PdS in No. 135, H$_{\mathrm{i}}$ defect by ML-HSE (remark: further charges may be stable) => (0/+1) donor level below the conduction band 0.02 eV
TaI$_{2}$Cl$_{2}$ in No. 71, H$_{\mathrm{i}}$ defect by ML-HSE (remark: further charges may be stable) => (0/+1) donor level below the conduction band 0.90 eV
YWN$_{3}$ in No. 11, W$_{\mathrm{Y}}$ defect by ML-HSE (remark: further charges may be stable) => (0/+1) donor level below the conduction band 0.19 eV
HgCdS$_{2}$ in No. 33, S$_{\mathrm{Hg}}$ defect by ML-HSE (remark: further charges may be stable) => (0/+1) donor level below the conduction band 0.71 eV
Ga$_{2}$Mo$_{2}$S$_{7}$ in No. 14, Ga$_{\mathrm{i}}$ defect by ML-r²SCAN with HSE06 band edges (remark: further charges may be stable) => (0/+1) donor level below the conduction band 0.45 eV
CuAlP$_{2}$Se$_{6}$ in No. 146, Cl$_{\mathrm{Se}}$ defect by ML-r²SCAN+rVV10 with HSE06 band edges (remark: further charges may be stable) => (0/+1) donor level below the conduction band 1.33 eV
NaY(SO4)2 in Fm-3m, Mn on Y's site by ML-r²SCAN with HSE06 band edges (remark: further charges may be stable) => (0/+1) donor level below the conduction band 6.52 eV
Nb$_{2}$Ir$_{2}$GaSn in No. 122, V$_{\mathrm{Ir}}$ defect by ML-r²SCAN with HSE06 band edges (remark: further charges may be stable) => (0/+1) donor level below the conduction band 0.20 eV
KBeVO$_{4}$ in No. 33, S$_{\mathrm{O}}$ defect by ML-r²SCAN with HSE06 band edges (remark: further charges may be stable) => (0/+1) donor level below the conduction band 3.65 eV
Ca$_{3}$Al$_{2}$P$_{4}$ in No. 15, O$_{\mathrm{P}}$ defect by ML-r²SCAN with HSE06 band edges (remark: further charges may be stable) => (0/+1) donor level below the conduction band 0.25 eV
Ba$_{3}$TiO$_{4}$(O$_{2}$) in No. 161, O$_{\mathrm{i}}$ defect by ML-HSE (remark: further charges may be stable) => (0/+1) donor level below the conduction band 3.79 eV
CsLa$_{5}$Si$_{2}$Se$_{4}$O$_{20}$F$_{2}$ in No. 2, H$_{\mathrm{i}}$ defect by ML-r²SCAN with HSE06 band edges (remark: further charges may be stable) => (0/+1) donor level below the conduction band 2.37 eV